tetragonal magnesium silver fluoride MgAgF4 (No. 140)
functional: ML-r2SCAN and HSE06
maximum IR mode intensity: 433 km/mol

hexagonal lanthanum niobium sulfide LaNb3S6 (No. 193)
functional: ML-DFT (r2SCAN)
maximum IR mode intensity: 474 km/mol

rhombohedral scandium tungsten oxide Sc6WO12 (No. 148)
functional: ML-PBEsol+U
maximum IR mode intensity: 5492 km/mol

orthorhombic CdSO4 (No. 31)
functional: ML-DFT (r2SCAN)
maximum IR mode intensity: 1048 km/mol

BaTh2TaBe9N11 (Fddd)
functional: ML-DFT (r2SCAN)
maximum IR mode intensity: 4875 km/mol

monoclinic NaCoGe2O6 (No. 15)
functional: ML-r2SCAN+U and HSE06
maximum IR mode intensity: 1237 km/mol

triclinic Rb2BeSiSe4 (No. 2)
functional: ML-DFT (r2SCAN)
maximum IR mode intensity: 538 km/mol

orthorhombic rubidium thallium bromide Rb3Tl4Br7 (No. 65)
functional: ML-r2SCAN+rVV10 and r2SCAN
maximum IR mode intensity: 258 km/mol

orthorhombic Lu5Cu5Te6S4 (No. 36)
functional: ML-DFT (r2SCAN)
maximum IR mode intensity: 811 km/mol

ZnGa2Se2Te2 (C2)
functional: ML-DFT (r2SCAN)
maximum IR mode intensity: 267 km/mol

LiPdFeF6 (P-31c)
functional: ML-r2SCAN and HSE06
maximum IR mode intensity: 961 km/mol

TmInV2O8 (I-4m2)
functional: ML-DFT (r2SCAN)
maximum IR mode intensity: 5225 km/mol

orthorhombic lead beryllium sulfide PbBe2S3 (No. 43)
functional: ML-DFT (r2SCAN)
maximum IR mode intensity: 689 km/mol

trigonal SrInIO6 (No. 163)
functional: ML-r2SCAN+U and HSE06
maximum IR mode intensity: 1796 km/mol

Sr2InGaS5 (Cmc21)
functional: ML-r2SCAN+rVV10 and r2SCAN
maximum IR mode intensity: 562 km/mol

Ba5OSe4 (I4)
functional: ML-r2SCAN+rVV10 and r2SCAN
maximum IR mode intensity: 888 km/mol

monoclinic K6Rb2Te3S (No. 7)
functional: ML-r2SCAN+rVV10 and r2SCAN
maximum IR mode intensity: 211 km/mol

triclinic Ni4Cu(SO4)2(OH)6 (No. 2)
functional: ML-r2SCAN and HSE06
maximum IR mode intensity: 3525 km/mol

orthorhombic PbLuBrSe3 (No. 63)
functional: ML-DFT (r2SCAN)
maximum IR mode intensity: 441 km/mol

rhombohedral calcium thulium platinum oxide Ca5Tm4PtO13 (No. 166)
functional: ML-DFT (r2SCAN)
maximum IR mode intensity: 3978 km/mol

CaAlAgRuF8 (Pm)
functional: ML-r2SCAN and HSE06
maximum IR mode intensity: 594 km/mol

Mg31BeO32 (Pm-3m)
functional: ML-DFT (r2SCAN)
maximum IR mode intensity: 13139 km/mol

monoclinic strontium protactinium fluoride SrPaF7 (No. 11)
functional: ML-DFT (r2SCAN)
maximum IR mode intensity: 520 km/mol

monoclinic lanthanum oxide La2O3 (No. 15)
functional: ML-r2SCAN+U and HSE06
maximum IR mode intensity: 1008 km/mol

rhombohedral manganese aluminum chromium selenide Mn2AlCr3Se8 (No. 166)
functional: ML-r2SCAN and HSE06
maximum IR mode intensity: 1057 km/mol

monoclinic copper sulfide Cu2S5 (No. 9)
functional: ML-r2SCAN+rVV10 and r2SCAN
maximum IR mode intensity: 102 km/mol

orthorhombic MgInGaTe3Se (No. 52)
functional: ML-r2SCAN+rVV10 and r2SCAN
maximum IR mode intensity: 272 km/mol

monoclinic thallium chromium tungsten oxide TlCrW2O8 (No. 13)
functional: ML-r2SCAN+U and HSE06
maximum IR mode intensity: 2300 km/mol

orthorhombic potassium aluminum fluoride K2AlF5 (No. 63)
functional: ML-DFT (r2SCAN)
maximum IR mode intensity: 407 km/mol

orthorhombic Ba2PO3N (No. 62)
functional: ML-DFT (r2SCAN)
maximum IR mode intensity: 1043 km/mol

tetragonal silver hafnium telluride Ag4HfTe4 (No. 121)
functional: ML-r2SCAN+rVV10 and r2SCAN
maximum IR mode intensity: 160 km/mol

monoclinic RbSr(N3)3 (No. 15)
functional: ML-DFT (r2SCAN)
maximum IR mode intensity: 3285 km/mol